Estimated by a model fitted to DFT

Crystal & Space group & System & Theory & Remark & Result \\
\hline
silicon & - & first-neighbour pair formed by the Ag_Si substitutional defect and the Sb-on-Si substitution & estimated HSE06 & shallow levels aren't counted & transition level above valence band (+1/0) 0.35 eV \\
α-Al2O3 & - & Cl_O-Li_Al pair & ML-HSE06 & shallow levels aren't counted & ε(+2/+1) referenced to the valence band edge 0.52 eV \\
β-Si3N4 & - & B_Si substitutional defect next to the V_Si defect & estimated HSE06 & shallow levels aren't counted & transition level for -4/-5 relative to the VBM 4.08 eV \\
InGaZnO4 & P2/m & Sc on Ga's site next to interstitial O, an ordered alloy & estimated HSE06 & shallow levels aren't counted & transition level for +1/0 relative to the VBM 0.74 eV \\
alpha-quartz SiO2 & P3221 & Zn at a site normally held by Si directly beside one Mg atom in place of a host Si atom & ML-estimated HSE06 & shallow levels aren't counted & transition level above valence band (-1/-2) 3.63 eV \\
monoclinic HfO2 & - & C on the Hf site paired with a F interstitial & ML-estimated HSE06 & shallow levels aren't counted & (+1/0) level measured from the valence band maximum 0.82 eV \\
2H-AlN & - & Ni_i interstitial beside an extra, interstitial H atom & ML-estimated HSE06 & shallow levels aren't counted & 0/-1 level, VBM-referenced 3.52 eV \\
α-quartz GeO2 & P3121 & Ni_Ge-Si_Ge pair & ML-predicted HSE06 & shallow levels aren't counted & -1/-2 ionization level above the VBM 3.34 eV \\
BN & F-43m & Sc atom occupying a B site beside La substituting for B & estimated HSE06 & shallow levels aren't counted & E(+1/0) − E_VBM 1.18 eV \\
m-ZrO2 & - & single N atom replacing O with Re substituting for Zr as its nearest neighbour & surrogate HSE06 & shallow levels aren't counted & -1/-2 thermodynamic level (from VBM) 4.97 eV \\
C & Fd-3m & Si on C's site next to interstitial Co & ML-HSE06 & shallow levels aren't counted & ε(+1/0) above the valence band maximum 3.83 eV \\
HfZrO4 & Pc & substitutional Ti on the Zr sublattice beside Na on the Hf site, an ordered alloy & surrogate HSE06 & shallow levels aren't counted & transition level above valence band (0/-1) 1.01 eV \\
4H-SiC & P63mc & Pd on Si's site next to a vacancy of C & ML-predicted HSE06 & shallow levels aren't counted & transition level above valence band (0/-1) 2.15 eV \\
rhombohedral perovskite LaAlO3 & - & complex of one Sr atom in place of a host Al atom and the Be_Al substitutional defect at nearest-neighbour separation & ML-HSE06 & shallow levels aren't counted & location of ε(+1/0) above the valence band edge 0.66 eV \\
wurtzite GaN & P63mc & one Be atom in an interstitial position as a nearest neighbour of the Cr interstitial & estimated HSE06 & shallow levels aren't counted & energy of the +3/+2 transition above the valence band top 1.45 eV \\